Surrogate-model predictions

monoclinic HfO2 [P21/c], B on Hf's site next to Mo on Hf's site / ML-HSE06 (remark: shallow levels aren't counted) / transition level above valence band (+3/+2): 0.23 eV